Machine-learning estimates for known or invented materials (not simulated directly):

Within ML-r2SCAN with HSE06 band edges, Cr_Sb in bismuth antimonate in No. 15 (remark: further charges may be stable) is found to have a transition level above valence band (0/-1) of 1.87 eV.

Within ML-r2SCAN with HSE06 band edges, N_S in FeSiS in No. 14 (remark: further charges may be stable) is found to have a transition level above valence band (0/-1) of 0.83 eV.

Within ML-DD-RSH-CAM, In_Ge in RuGe in No. 198 (remark: further charges may be stable) is found to have a transition level above valence band (0/-1) of 0.00 eV.

Within ML-r2SCAN with HSE06 band edges, vanadium substituting for Y in La3YO6 in No. 148 (remark: further charges may be stable) is found to have a transition level above valence band (0/-1) of 4.18 eV.

N_O in monoclinic Ba2BiSbO6 was studied in ML-DD-RSH-CAM (remark: further charges may be stable), where its transition level above valence band (0/-1) equals 1.05 eV.

Al_Hg in Cs2Rb2HgSb2 in No. 166 was studied in ML-HSE (remark: further charges may be stable), where its transition level above valence band (0/-1) equals 1.18 eV.

Within ML-DD-RSH-CAM, Cu_Cd in CuCdGaS3 in No. 8 (remark: further charges may be stable) is found to have a transition level above valence band (0/-1) of 1.10 eV.

Within ML-HSE, Lu_i in Lu3B5O12 in No. 53 (remark: further charges may be stable) is found to have a transition level above valence band (0/-1) of 6.55 eV.

Pm on Ni's site in CuNiSbS3 in P212121 was studied in ML-HSE (remark: further charges may be stable; 4f levels left out), where its transition level above valence band (0/-1) equals 1.16 eV.

Within ML-HSE, Co_Al in KAlSeO in No. 9 (remark: further charges may be stable) is found to have a transition level above valence band (0/-1) of 1.47 eV.

Li_Ca in Ca5PbS6 in No. 12 was studied in ML-DD-RSH-CAM (remark: further charges may be stable), where its transition level above valence band (0/-1) equals 0.41 eV.

N_S in wurtzstannite CZTS was studied in ML-HSE (remark: further charges may be stable), where its transition level above valence band (0/-1) equals 0.47 eV.

Te on Ga's site in TlGaTe2 in I-42d was studied in ML-HSE (remark: further charges may be stable), where its transition level above valence band (0/-1) equals 0.57 eV.

Within ML-r2SCAN+rVV10 with HSE06 band edges, N_Se in AgGaTeSe in No. 9 (remark: further charges may be stable) is found to have a transition level above valence band (0/-1) of 0.02 eV.

Within ML-r2SCAN+rVV10 with HSE06 band edges, Ge_In in In3AlSb4 in No. 215 (remark: further charges may be stable) is found to have a transition level above valence band (0/-1) of 0.97 eV.

Within ML-r2SCAN with HSE06 band edges, Al_Ge in Ag2BeGeS4 in No. 82 (remark: further charges may be stable) is found to have a transition level above valence band (0/-1) of 0.20 eV.

H_i in alpha-hafnium tungstate was studied in ML-DD-RSH-CAM (remark: further charges may be stable), where its transition level above valence band (0/-1) equals 6.09 eV.

Within ML-DD-RSH-CAM, Na_i in Na3TaTe4 in No. 215 (remark: further charges may be stable) is found to have a transition level above valence band (0/-1) of 3.41 eV.

Within ML-DD-RSH-CAM, N_Se in KHf3CuSe9 in No. 11 (remark: further charges may be stable) is found to have a transition level above valence band (0/-1) of 0.43 eV.

Within ML-r2SCAN+rVV10 with HSE06 band edges, W_Te in CdWTeO6 in No. 113 (remark: further charges may be stable) is found to have a transition level above valence band (0/-1) of 3.76 eV.

Within ML-r2SCAN with HSE06 band edges, Sr_Rb in RbKCdO2 in No. 107 (remark: further charges may be stable) is found to have a transition level above valence band (0/-1) of 3.02 eV.

Within ML-r2SCAN+rVV10 with HSE06 band edges, O_P in Sr3P4 in No. 43 (remark: further charges may be stable) is found to have a transition level above valence band (0/-1) of 0.82 eV.

Mg_Ga in Cu2Ga2Se3S in No. 5 was studied in ML-r2SCAN with HSE06 band edges (remark: further charges may be stable), where its transition level above valence band (0/-1) equals 0.03 eV.

V_S in RbYSiS4 in No. 4 was studied in ML-r2SCAN with HSE06 band edges (remark: further charges may be stable), where its transition level above valence band (0/-1) equals 3.54 eV.